Surrogate-model predictions for possibly hypothetical materials.

Calculations on Ho2Bi2O7 (P21) with ML-r²SCAN yield an electronic part of the relative permittivity (ε$_{el}$) of 5.19.
Calculations on Mg$_{2}$PuO$_{2}$(PtO$_{4}$)$_{2}$ (C2/m) with ML-HSE06 yield an estimated bandgap of 1.03 eV.
Calculations on In$_{3}$SrO (Pm$\bar{3}$m) with ML-r²SCAN yield an electron-phonon resistivity at 300 K of 32.2 μΩ-cm.
With ML-r2SCAN+rVV10, we obtain for C$_{7}$H$_{6}$N$_{4}$O$_{4}$ (P$\bar{1}$) an estimated bandgap of 2.24 eV.
Calculations on Co$_{4}$Ni$_{8}$Cu(0 0 1) (C2/m) with ML-r²SCAN yield a surface energy γ of 2.32 J/m2.
With ML-r2SCAN+rVV10 with HSE06 band edges, we obtain for I4/mmm Sr3Ti2O7(001) on P42/mbc SeO2(100) a ΔE$_{v}$ (Sr$_{3}$Ti$_{2}$O$_{7}$ relative to SeO$_{2}$) of 3.49 eV.
Calculations on orthorhombic KO(110)/orthorhombic ScAlN$_{2}$(010) [wurtzite (10-10)] with ML-r2SCAN+rVV10 with HSE06 band edges yield a ΔE$_{v}$ (KO relative to ScAlN$_{2}$) of -1.13 eV.
Calculations on Cu5FeRh6O13 (Pmn21) with ML-r²SCAN (remark: without LO-TO splitting) yield a maximum zone-center phonon frequency (no LO-TO splitting) of 668 cm^-1.
With ML-r2SCAN+rVV10 with HSE06 band edges, we obtain for a hexagonal Be(0001)/cubic SrTiO$_{3}$(110) Schottky contact (remark: this method failed a lab check) an electron injection barrier of 0.07 eV.
With ML-r²SCAN, we obtain for a neutral N-site vacancy (V$_{N}$) in Sc$_{6}$Zr$_{2}$N$_{7}$ (Fm$\bar{3}$m) (μ_N at the N-rich limit) an E$_{form}$ of 4.36 eV.
With ML-r²SCAN, we obtain for Hf$_{2}$Zr$_{4}$Ni$_{9}$Au$_{9}$ (P3m1) a ΔE$_{f}$ of -0.46 eV atom⁻¹.
Calculations on graphite/MoSSe monolayer (Se side down) with ML-r2SCAN+rVV10 with HSE06 band edges (remark: this method failed a lab check) yield an electron injection barrier of 0.88 eV.
With ML-r2SCAN+U, with HSE06's ε∞, we obtain for TlNiPO$_{4}$ (Pnma) a static dielectric constant ε$_{0}$ of 13.0.
Calculations on the CdTe$_{0.4375}$S$_{0.5625}$–Hg$_{0.25}$Cd$_{0.75}$S$_{0.375}$Se$_{0.4375}$Te$_{0.1875}$ heterointerface, strained to GaSb (001) with ML-HSE06 + spin-orbit coupling (remark: this method failed a lab check) yield a ΔE$_{v}$ (CdS$_{0.5625}$Te$_{0.4375}$ relative to Hg$_{0.25}$Cd$_{0.75}$S$_{0.375}$Se$_{0.4375}$Te$_{0.1875}$) of 0.09 eV.
With ML-r2SCAN+rVV10 with HSE06 band edges, we obtain for TiS$_{2}$/WSe$_{2}$ monolayer (remark: this method failed a lab check) an electron injection barrier of 1.91 eV.
Calculations on rhombohedral InSe(0001)/orthorhombic SrH$_{2}$(001), fit 2 with ML-r2SCAN+rVV10 with HSE06 band edges yield a ΔE$_{v}$ (InSe relative to SrH$_{2}$) of -0.48 eV.
Calculations on Mg3Ga2O4 (P-3m1) with ML-r²SCAN yield an estimated bandgap of 0.00 eV.
Calculations on glassy tantalum barium lutetium aluminum oxide (Ba/(Ta+Ba+Lu+Al) = 0.32, Lu/(Ta+Ba+Lu+Al) = 0.24, Al/(Ta+Ba+Lu+Al) = 0.09) with ML-r2SCAN+rVV10 (remark: a learned potential made the glass) yield a formation energy of -3.35 eV atom⁻¹.
With ML-r²SCAN, we obtain for MnAu$_{3}$Ni$_{2}$ (Imma) an estimated bandgap of 0.00 eV.
Calculations on Ca$_{15}$HgO$_{16}$ (Im$\bar{3}$m) with ML-HSE06 yield an electronic part of the relative permittivity (ε$_{el}$) of 3.49.
Calculations on Sr4Bi2Pd10Au (P-6m2) with ML-r²SCAN yield a shear elastic modulus of 27.9 GPa.
Calculations on the PbTiO$_{3}$–Ba$_{0.5}$Pb$_{0.5}$Hf$_{0.25}$Ti$_{0.75}$O$_{3}$ heterointerface, strained to LaGaO$_{3}$ (001) with an ML model of a dielectric-dependent hybrid + spin-orbit coupling (remark: this method failed a lab check) yield a ΔE$_{v}$ (PbTiO$_{3}$ relative to Ba$_{0.5}$Pb$_{0.5}$Hf$_{0.25}$Ti$_{0.75}$O$_{3}$) of 0.33 eV.
With ML-r2SCAN+rVV10, we obtain for Fm-3m PbS(110) on P63mc BeO(10-10) (remark: this method failed a lab check) a work per unit area to separate the interface into two free surfaces of 0.51 J/m2.
With ML-HSE06 + spin-orbit coupling, we obtain for the Ga$_{0.6875}$In$_{0.3125}$Sb–InP$_{0.5625}$As$_{0.4375}$ heterointerface, strained to GaAs (001) (remark: this method failed a lab check) a ΔE$_{v}$ (In$_{0.3125}$Ga$_{0.6875}$Sb relative to InAs$_{0.4375}$P$_{0.5625}$) of 1.23 eV.
Calculations on the (221) surface of Co3B2 (Cmmm) with ML-r²SCAN yield a WF of 5.09 eV.
Calculations on the Mg–Zr antisite pair in Mg$_{2}$Zr$_{7}$O$_{16}$ (R$\bar{3}$) (charge: 0) with ML-r²SCAN yield an antisite pair formation energy (nearby sites) of 0.87 eV.
With ML-r2SCAN+rVV10, we obtain for glassy Zr–B–N (10 at.% Zr, 58 at.% B and 32 at.% N, 3.236 g/cc) (remark: a learned potential made the glass) a Young's modulus E of 523 GPa.
With ML-HSE06, we obtain for Gd$_{2}$Si$_{2}$O$_{7}$ (R$\bar{3}$) an electronic part of the relative permittivity (ε$_{el}$) of 3.25.
With an ML model of a learned potential, we obtain for glassy GeSe (atomic ratio Ge:Se = 10:90) a mass per unit volume of 4.02 g/cm^3.
Calculations on Ba$_{4}$MnOsO$_{8}$ (Cmmm) with ML-r2SCAN+U and HSE06 yield a static dielectric constant ε$_{0}$ of 19.6.
Calculations on amorphous Ge34Se49Te17 with ML-r2SCAN+D3 (remark: a learned potential made the glass) yield a formation energy of -0.11 eV atom⁻¹.
Calculations on Nb$_{3}$Hf on amorphous Al$_{2}$O$_{3}$ with ML-r²SCAN (remark: a learned potential made the glass) yield a rigid work of separation of 3.20 J/m2.